Learned estimates of DFT results for possibly hypothetical materials (not calculations):

We ran ML-r2SCAN+rVV10 on amorphous 57.3SnO2–34.6ZnO–8.1P2O5 (mol%) (remark: a learned potential made the glass) and found that its Young's modulus is 103 GPa.